Rough figures, taken from calculations and perturbed at random.

The approximate DFT-HSE06 number for the double acceptor level (−/2−) below E_c of Sc on Hf's site next to interstitial Li in monoclinic HfO2 (P21/c) (remark: some electrons of Sc_Hf–Li_i(-1) may be the host's own; at or just beyond a band edge in HSE06) is 0.19 eV.
The approximate r2SCAN+rVV10 with HSE06 band edges E_v(film) - E_v(substrate) for F-43m GaSb(110) grown on Fddd Sc2Se3(001) is 0.81 eV.
For Sc substituting for Al or In at the In0.5Al0.5As/InP(001) interface (areal density 0.72 × 10¹⁴ cm⁻²), approximate DFT-r2SCAN gives the band offset shift (In0.5Al0.5As − InP) as about 0.00 eV.
Note on interfacial As-site Se in the Al0.25Ga0.75As/GaAs(001) heterostructure (areal density 1.56 × 10¹⁴ cm⁻²): energy with respect to the main interfacial site when replacing arsenic in the first atomic layer of Al0.25Ga0.75As with approximate DFT-HSE06 is -0.01 eV.
The approximate HSE06+SOC result for the E_c(second layer) - E_c(first layer) of In0.5625Al0.1875Ga0.25As/InP on InP(110) is 0.3 eV.
Note on yttrium-vacancy-assisted migration of yttrium-site silicon in rhombohedral yttrium oxide fluoride (q = -2): E_mig within the (0 0 1) plane with approximate DFT-HSE06 is 2.62 eV.
Estimated barrier to long-range migration in three dimensions for sulfur-vacancy-assisted migration of sulfur-site nitrogen in zinc-blende ZnS (q = +1) (approximate DFT-HSE06): 2.5 eV.
This section concerns a-Al2O3 with a crystalline Mo3ZrC4 metal gate, interfacial oxygen 7 nm⁻² (remark: a learned potential made the glass), whose work of separation with slabs frozen at the interface geometry in approximate DFT-r2SCAN is about 2.10 J m⁻².
When F on O's site next to La on Hf's site in HfZrO4 (Pc, an ordered alloy) is treated with approximate DFT-HSE06, the binding energy of the complex for neutral pair from neutral constituents (positive = bound) is 5.07 eV.
The short answer is that the approximate DFT-r2SCAN highest saddle-point energy for solute jumps for boron-vacancy-assisted migration of boron-site zinc in zinc-blende boron nitride (q = -4) (remark: The guest and the vacancy have formal charges of one sign, so they may repel, and be kept together only by the definition) is about 1.0 eV.
The entry for Mg in place of Al or Ga at the interface of AlAs on GaAs(001) (1.56×10¹⁴ per cm²) records the approximate DFT-r2SCAN energy on the Ga site in the eighth atomic layer of GaAs relative to the main interface site as -0.1 eV.
Next is Si0.03125Ge0.96875/Si0.28125Ge0.71875 on Ge(110), where approximate HSE06+SOC puts the E_c(second layer) - E_c(first layer) at about 0.0 eV.
In approximate DFT-r2SCAN, the work of separation with slabs frozen at the interface geometry associated with a-HfO2 with a crystalline HfTiC2 metal gate, interfacial oxygen 4.5 nm⁻² (remark: a learned potential made the glass) is 3.41 J m⁻².
This section concerns interfacial P-site Sb in the In0.5Al0.5P/In0.5Ga0.5P(001) heterostructure (areal density 1.55 × 10¹⁴ cm⁻²), whose ΔE_seg (In0.5Ga0.5P bulk → interface) in approximate DFT-HSE06 is 0.03 eV.
Approximate DFT-r2SCAN E_m (3D, upper bound) for Sb migration by the interstitial mechanism in HfZrO4 (Pc, ordered ferroelectric, charge +5) (remark: The r2SCAN search in the smaller supercell gave a path whose top lies 0.3 eV above this path's highest saddle in that same cell; In r2SCAN the search met a form with two or more host atoms on other elements' sites, 2.4 eV under the path's top): about 3.2 eV.
For a system consisting of a silver atom occupying a zinc lattice site next to a gallium atom occupying a zinc lattice site in B4 zinc monoxide, the approximate DFT-r2SCAN lowest obtained energy ΔE_min at 4.56 Å defect spacing and charge 0, measured from the closest-pair configuration is about 0.36 eV.
For a system consisting of an indium atom occupying a hafnium lattice site next to an indium atom occupying a hafnium lattice site in monoclinic hafnium(IV) oxide, the approximate DFT-HSE06 binding energy of the complex for In_{Hf}[0] + In_{Hf}[0] ⇌ (In_{Hf}–In_{Hf})[0] (positive = bound) is about 0.91 eV.
For a fluorine atom occupying a sulfur lattice site next to a selenium atom occupying a sulfur lattice site in molybdenite (moly disulfide) (P63/mmc) (remark: F_S–Se_S(0) has its parts in two layers), the approximate DFT-r2SCAN donor level (+/0) above E_v is about 0.27 eV.
